Machine-learning estimates, not calculations

compound; case; functional; result
monoclinic HfO2; Cd replacing a Hf atom beside substitutional Ag on the Hf sublattice; ML-estimated HSE06; energy gain upon Ag_Hf(-3) + Cd_Hf(-2) → Ag_Hf–Cd_Hf(-5) -1.02 eV
monoclinic ZrO2; complex of a Fe_Zr substitution and Re in place of one Zr atom; estimated HSE06; binding energy associated with Fe_Zr(-1) + Re_Zr(+3) → Fe_Zr–Re_Zr(+2) 0.71 eV